Machine-learning estimates, not calculations

| Crystal | Space group | Case | Theory | Migration barrier [eV] |
|---|---|---|---|---|
| Sc2O3 | Ia-3 | interstitial lanthanum diffusion, bixbyite, charge +3 | ML-estimated HSE06 | 2.31 |